Estimated by a model fitted to DFT

{"compound": "Pt6Si5(001) (P21/m)/MoB2(10-11) (R-3m)", "method": "ML-predicted r2SCAN+rVV10", "work of separation [J/m²]": 3.94}
{"compound": "ScAs(100) (Fm-3m)/LuPd(110) (Pm-3m)", "method": "ML-predicted r2SCAN+rVV10", "work of separation [J/m²]": 1.69}
{"compound": "P-3m1 Ag2F(10-10) on Fm-3m Al(110)", "method": "ML-predicted r2SCAN+rVV10", "work of separation [J/m²]": 2.38}
{"compound": "SrNb4O6(001) (P4/mmm)/KDyS2(10-14) (R-3m)", "method": "ML-predicted r2SCAN+rVV10", "remark": "this method failed a lab check: work of separation", "work of separation [J/m²]": 1.28}
{"compound": "TaSe3(10-2) (P21/m)/FePd(101) (P4/mmm)", "method": "ML-predicted r2SCAN+rVV10", "work of separation [J/m²]": 1.45}
{"compound": "TiSi(001) (Pnma)/Ca2AsI(0001) (R-3m)", "method": "ML-predicted r2SCAN+rVV10", "remark": "this method failed a lab check: work of separation", "work of separation [J/m²]": 0.43}
{"compound": "Cmcm Gd3NbO7(010) on P-1 HfZrO4(001) [baddeleyite (001)]", "method": "ML-predicted r2SCAN+rVV10", "work of separation [J/m²]": 1.95}
{"compound": "P-31c Ti6O(0001) on Pm-3m TbHg(111)", "method": "ML-predicted r2SCAN+rVV10", "work of separation [J/m²]": 3.14}
{"compound": "V8N(100) (P42/mnm)/GaO2H(100) (Pnma)", "method": "ML-predicted r2SCAN+rVV10", "remark": "this method failed a lab check: work of separation", "work of separation [J/m²]": 3.38}
{"compound": "AlNbO4(20-1) (C2/m)/Sm2O2S(01-11) (P-3m1)", "method": "ML-predicted r2SCAN+rVV10", "work of separation [J/m²]": 1.11}
{"compound": "KErS2(0001) (R-3m)/PrNbO4(22-1) (C2/c)", "method": "ML-predicted r2SCAN+rVV10", "work of separation [J/m²]": 0.29}
{"compound": "Fddd Sc2Se3(001) on Fd-3m Ge(110)", "method": "ML-predicted r2SCAN+rVV10", "work of separation [J/m²]": 1.14}
{"compound": "P63/mmc La(0001) on R-3m CsICl2(10-11)", "method": "ML-predicted r2SCAN+rVV10", "remark": "this method failed a lab check: work of separation", "work of separation [J/m²]": 2.64}
{"compound": "Hf3Al3C5(0001) (P63/mmc)/TbZn(111) (Pm-3m)", "method": "ML-predicted r2SCAN+rVV10", "work of separation [J/m²]": 2.67}
{"compound": "Li(110) on TiO2-ended SrTiO3(001) (cubic perovskite structure)", "method": "ML-predicted r2SCAN+rVV10", "remark": "this method failed a lab check: a work of adhesion's change between two substrates", "work of separation [J/m²]": 2}
{"compound": "Rh(100) (Fm-3m)/Bi2GeO5(110) (Cmc21)", "method": "ML-predicted r2SCAN+rVV10", "remark": "this method failed a lab check: work of separation", "work of separation [J/m²]": 1.67}
{"compound": "Ag(001) coating on orthorhombic perovskite-type LaGaO3(100)", "method": "ML-predicted r2SCAN+rVV10", "remark": "this method failed a lab check: a work of adhesion's change between two substrates", "work of separation [J/m²]": 0.92}
{"compound": "WSi2(001) (I4/mmm)/Cu2HgGeS4(110) (I-42m)", "method": "ML-predicted r2SCAN+rVV10", "remark": "this method failed a lab check: work of separation", "work of separation [J/m²]": 1.67}
{"compound": "Mo3Ga(100) (Pm-3n)/BAsO4(100) (I-4)", "method": "ML-predicted r2SCAN+rVV10", "remark": "this method failed a lab check: work of separation", "work of separation [J/m²]": 1.56}
{"compound": "Re(10-10) (P63/mmc)/NbIr(100) (P4/mmm)", "method": "ML-predicted r2SCAN+rVV10", "work of separation [J/m²]": 5}
{"compound": "RuAs2(101) (Pnnm)/GaN(100) (F-43m)", "method": "ML-predicted r2SCAN+rVV10", "work of separation [J/m²]": 3.06}
{"compound": "Sr2TiO4(001) (I4/mmm)/AgScSe2(10-14) (P-3m1)", "method": "ML-predicted r2SCAN+rVV10", "work of separation [J/m²]": 0.86}
{"compound": "TaN(10-11) (P-62m)/HfC(100) (Fm-3m)", "method": "ML-predicted r2SCAN+rVV10", "work of separation [J/m²]": 2.18}
{"compound": "NiSi2(111) (Fm-3m)/ScAs(100) (Fm-3m)", "method": "ML-predicted r2SCAN+rVV10", "work of separation [J/m²]": 1.12}